A fitted model's guesses (not first-principles results):

Compound, Symmetry, Functional, ΔEf [eV atom⁻¹]
orthorhombic CaScGe2, "Amm2, orthorhombic", ML-DFT-r2SCAN, -0.73